Properties predicted by machine learning for possibly hypothetical materials (not calculations).

Calculations on amorphous Si0.83Ba0.17O0.915N0.61 with ML-r2SCAN+rVV10 (remark: a learned potential made the glass) yield a material density of 3.3 g/cm³.
Calculations on amorphous 48ZnO–35.1ZrO2–17In2O3 (mol%) with ML-r2SCAN+rVV10 (remark: a learned potential made the glass) yield a material density of 5.9 g/cm³.